Surrogate-model predictions

## monoclinic HfO2, N at an O site paired with a missing O atom
ML-predicted HSE06 results
remark: shallow levels aren't counted
location of ε(+6/+4) above the valence band edge: 0.9 eV